Within ML-DFT-r2SCAN, the AlN(0001)/Sn interface is found to have an interface energy E_int of 1.81 J/m2.
GaN2V4 [Cmcm] was studied in ML-DFT-r2SCAN, where its estimated band gap E_g equals 0.00 eV.
a Ce2H4Se(10-14) slab [R-3m] was studied in ML-DFT-r2SCAN, where its ionisation energy equals 3.54 eV.
Within ML-DFT-r2SCAN, a CCoMn(10-2) slab [P21/c] is found to have a surface energy σ of 1.81 J/m2.
Within ML-r2SCAN+rVV10 with HSE06 band edges, Ca2SiO4(100) [Pnma] grown on LaTaO4(100) [P21/c] is found to have a VBO (Ca2SiO4 relative to LaTaO4) of 0.12 eV.
Within ML-DFT-r2SCAN, Hf3SiC2 [P4/mmm] is found to have a modulus of elasticity in shear of 128 GPa.
Within ML-r2SCANh, RbScTe4 [P4/nbm] is found to have an E_f of -1.02 eV atom⁻¹.
Within ML-r2SCAN+rVV10 with HSE06 band edges, a terbium atom occupying a cadmium lattice site in Al4CdSb4Se [R3m] (optimal growth conditions for forming the defect) (remark: further charges may be stable) is found to have a formation energy (E_F = E_g/2) of 1.70 eV.